These notes report only estimates from a machine-learned model of what the named methods would give, not calculations or measurements. Some random noise has been added.

The interstitial-to-cluster binding energy that estimated HSE06 assigns to interstitial Zr trapped by a single B2V defect in diamond cubic Si (Fd-3m) (remark: all defects neutral) is 4.48 eV.
The interstitial binding energy (relative to the existing neutral cluster and a distant neutral interstitial, positive if bound) obtained with estimated HSE06 for a vacancy with four P on neighbouring lattice sites in diamond-cubic Ge with the Ru interstitial attached is 3.83 eV.
This section concerns a cluster of one Se substituted next to a vacancy in elemental silicon after capturing the B interstitial, whose sequential binding energy (energy with which the preformed neutral cluster holds one further neutral interstitial) in estimated HSE06 is 6.0 eV.
The value we adopt for the estimated HSE06 binding energy (positive if they attract) (between neutral defects) of F on Si's site next to La on Si's site in zinc-blende SiGe (F-43m, an ordered alloy) is 3.0 eV.
In this work, the neutral-interstitial binding energy for the defect in diamond-cubic germanium made by adding an interstitial H atom to a cluster of four Ga substituted next to a vacancy at the estimated HSE06 level is 1.9 eV.
Method: estimated HSE06; property: interstitial binding energy (relative to the existing neutral cluster and a distant neutral interstitial, positive if bound); structure: a single vanadium interstitial bound to a vacancy with two Be on neighbouring lattice sites in diamond-cubic Ge (Fd-3m); value: about 2.6 eV.
For the binding energy (positive if they attract) (between neutral defects) of Nb in an interstitial position next to a substitutional Li dopant (Nb_i–Li_Ge) in germanium, estimated HSE06 yields about 2.1 eV.
In estimated HSE06, the binding energy for neutral pair from neutral constituents (energy released on pairing) associated with a pair made of Au substituting for Si and F at an interstitial site in zinc blende Si0.5Ge0.5 (atomically ordered alloy) is about 0.78 eV.
The binding energy of the added interstitial that estimated HSE06 assigns to an extra W atom between lattice sites attached to the B4V complex in Ge (remark: all defects neutral) is 4.81 eV.
This section concerns a cluster of one Te and three Bi substituted next to a vacancy in diamond cubic Si (Fd-3m, #227), whose total binding energy (energy released on assembling the neutral cluster from isolated neutral defects) in estimated HSE06 is 8.2 eV.
With the estimated HSE06 functional, the attachment energy (one extra neutral interstitial joining a neutral cluster, positive if bound) for a single As4V defect in Si with a single Pt interstitial attached works out to 2.05 eV.
For a system consisting of a vacancy with one In and one P on neighbouring lattice sites in Si, the estimated HSE06 total binding energy (fully separated minus clustered, neutral charge states throughout) is 3.9 eV.
Estimated HSE06 puts the binding energy (positive if they attract) (between neutral defects) for vanadium replacing silicon next to gold replacing silicon in zinc-blende SiGe (alloy with ordered site occupancy) at 1.1 eV.
Note on a substitutional copper impurity at the germanium site neighboring interstitial chromium in zinc blende Si0.5Ge0.5 (chemically ordered alloy): association energy for neutral pair from neutral constituents (positive = bound) with estimated HSE06 is about 1.9 eV.
